Calculated results with some random noise added

approximate HSE06 predicts that a F_i interstitial beside the silicon vacancy in 4H-SiC (remark: v_Si–F_i can rearrange into a lower defect; v_Si can rearrange into a lower defect) has a binding energy of the -1 complex of 3.35 eV. approximate r2SCAN predicts that interstitial F atoms with charge -1 in HfO2 (P21/c) (monoclinic) has a migration barrier (within the (1 0 0) plane) of 1.53 eV. approximate HSE06 gives a single Be atom replacing Al next to substitutional Be on the Al site in wurtzite AlN (remark: the host may rearrange around Be_Al–Be_Al(+1)) a +1/-1 thermodynamic level below the CBM of 4.42 eV. approximate HSE06 gives the Ca_Zr-Y_Zr complex in monoclinic ZrO2 a fixed-charge binding energy for Ca_Zr(-2) + Y_Zr(-1) → Ca_Zr–Y_Zr(-3) of -0.69 eV. approximate HSE06 gives the C_O-Ge_Al complex in α-Al2O3 (R-3c) (remark: C_O–Ge_Al(+3) has rearranged away from the named sites) a transition level above valence band (+3/+1) of 1.98 eV. approximate HSE06 predicts that Pt substituting for Si adjacent to the Ga_Si substitutional defect in diamond cubic Si (Fd-3m) has a transition level above valence band (+1/0) of -0.05 eV. approximate HSE06 predicts that a single Hf atom replacing In as a nearest neighbour of an extra H atom between lattice sites in crystalline InGaZnO4, with Ga and Zn ordered in rows has a Fermi-level-dependent binding energy at the conduction band's bottom of -0.25 eV.